Predictions of a model fitted to DFT for possibly hypothetical materials (not simulated directly)

compound, symmetry, case, method, remark, result
GaSe2, "P1, triclinic", substitutional N on the Se site, ML-HSE06 hybrid DFT, further charges may be stable, transition level above valence band (0/-1) 0.50 eV
Zn2SnSiAs4, I-4, -, ML-r2SCAN meta-GGA, -, mean lattice thermal conductivity with one isotope of each element at 300 K by the Boltzmann equation in r2SCAN 16.0 W/(m K)
La3Ni7Ga4, "C2/m, monoclinic", (11-1) surface plane, ML-r2SCAN meta-GGA, -, work function 3.10 eV
junction between β-Al0.25In0.25Ga1.5O3 and β-Al1.25In0.5Ga0.25O3 on a (−201) β-Al1.25In0.5Ga0.25O3 substrate, -, -, an ML model of a dielectric-dependent hybrid + spin-orbit coupling, this method failed a lab check, hole barrier from the first layer into the second 0.05 eV
Sr6CaHf(AlO3)6, "P-42m, tetragonal", substitutional Sn on the Hf site, ML-r2SCAN with HSE06 band edges, further charges may be stable, transition level above valence band (0/-1) 5.02 eV
Ba4LaNd3O10, "Cm, monoclinic", (010) surface plane, ML-r2SCAN meta-GGA, 4f levels left out, ionization potential 3.80 eV
glassy 56HfO2·19SiO2·18ZrO2·7CaO, -, -, ML-r2SCAN+rVV10, a learned potential made the glass, Young's modulus 122 GPa
amorphous S62Al35Ti3 oxynitride with 24% N, -, -, ML-r2SCAN meta-GGA, a learned potential made the glass, formation energy -2.09 eV/atom
film of trigonal GeO2(10-11) on cubic In2O3(110), -, -, ML-r2SCAN+rVV10 with HSE06 band edges, -, valence offset (film less substrate) -1.22 eV
WMo15, "Cmmm, orthorhombic", (010) surface plane, ML-r2SCAN meta-GGA, -, surface energy 3.06 J/m2
InGaAs2 with an a-Ta2Ti2O9 overlayer, -, -, ML-r2SCAN with hybrid band edges, a learned potential made the glass; this method failed a lab check, electron barrier 1.72 eV
TaGeSi, "I4mm, tetragonal", "neutral Ta vacancy, at the Ta-rich extreme", ML-r2SCAN meta-GGA, -, formation energy 3.19 eV
NiAl(110)/ML antimonene, -, -, ML-r2SCAN+rVV10 with HSE06 band edges, this method failed a lab check, electron barrier 0.67 eV
Sc3SiSe, "P2_1/m, monoclinic", (001) surface plane, ML-r2SCAN meta-GGA, -, work function 3.09 eV
Cr4Ga3Ni9Pd28, "Cccm, orthorhombic", -, ML-r2SCAN meta-GGA, -, shear modulus 64 GPa
Sm3FeGaS7, "P6_3, hexagonal", -, ML-HSE06 hybrid DFT, 4f levels left out, predicted band gap 2.49 eV